ML estimates for materials that may not exist (not simulated directly):

With ML-HSE06, we obtain for K3Y3SnS8 [P-4] an estimated band gap of 2.47 eV.

Calculations on Fr2TlGaF6 [Fm-3m] with ML-DD-r2SCANH with spin-orbit coupling yield an estimated band gap of 7.91 eV.

Calculations on PbSnO3 [R3c] with ML-DD-RSH-CAM with spin-orbit coupling yield an estimated band gap of 3.87 eV.

Calculations on KCa2Cr2F11 [I4/mmm] with ML-HSE06 yield an estimated band gap of 5.75 eV.

Calculations on Sr10Mg4Si6O [Immm] with ML-HSE06 yield an estimated band gap of 0.00 eV.

With ML-HSE06, we obtain for LuNb2Cu2Ag4O3 [I4_1/amd] an estimated band gap of 0.00 eV.

Calculations on CuGa2GeP4 [I-42m] with ML-HSE06 yield an estimated band gap of 0.00 eV.

Calculations on K3Rb4Cr2NiO10 [P-1] with ML-HSE06 yield an estimated band gap of 2.47 eV.

With ML-HSE06, we obtain for Ba2Al9B2Mo3O24 [R-3] an estimated band gap of 1.42 eV.

With ML-HSE06, we obtain for La3Mn8W18N33 [Fddd] an estimated band gap of 0.44 eV.

With ML-HSE06, we obtain for Ca5VSe6BrO19 [Pbcm] an estimated band gap of 3.72 eV.

With ML-HSE06, we obtain for Ti3WO6(PO4)2 [P1] an estimated band gap of 3.93 eV.

Calculations on Sr3NiPtO6 [R-3c] with ML-HSE06 yield an estimated band gap of 4.24 eV.

With ML-HSE06, we obtain for Ca6V2FeMo3O18 [P21/c] an estimated band gap of 0.84 eV.

With ML-HSE06, we obtain for La4AlBiTe2 [Amm2] an estimated band gap of 0.00 eV.

With ML-HSE06, we obtain for BaV10Se16 [P-1] an estimated band gap of 0.73 eV.

With ML-HSE06, we obtain for Mg6In3Cu4TeS12 [C2] an estimated band gap of 0.48 eV.

With ML-HSE06+D3, we obtain for WMo3O2S6 [R3m] an estimated band gap of 1.34 eV.

Calculations on V2O2BrCl [Pmm2] with ML-HSE06 yield an estimated band gap of 2.58 eV.

Calculations on FeNiLa4 [Cmmm] with ML-HSE06 yield an estimated band gap of 0.00 eV.

With ML-HSE06, we obtain for V3Cu6Ag2Pt2Se16 [P-4m2] an estimated band gap of 0.00 eV.

With ML-HSE06, we obtain for TlPSeS2 [Immm] an estimated band gap of 2.08 eV.

Calculations on Cr2GeHRh2O12 [Amm2] with ML-HSE06 yield an estimated band gap of 0.09 eV.

Calculations on Zr2VIr3 [P63/mmc] with ML-HSE06 yield an estimated band gap of 0.00 eV.

Calculations on Ba6Hf4Ti5S26 [C2/c] with ML-HSE06 yield an estimated band gap of 1.67 eV.

Calculations on MnV2B2O8 [P21/c] with ML-HSE06 yield an estimated band gap of 2.52 eV.

Calculations on C15H14N2OS [P-1] with ML-HSE06 yield an estimated band gap of 3.49 eV.

Calculations on BiHf15O32 [P1] with ML-PBE0 yield an estimated band gap of 2.61 eV.

Calculations on Sr2NbOF6 [Cc] with ML-HSE06 yield an estimated band gap of 2.43 eV.

Calculations on SrBiCuS3 [Cmcm] with ML-HSE06 yield an estimated band gap of 1.84 eV.

With ML-HSE06, we obtain for CaSc4Cu6S10 [P-1] an estimated band gap of 2.00 eV.

Calculations on tellurium diiodide [R-3] with ML-HSE06+D3 yield an estimated band gap of 1.64 eV.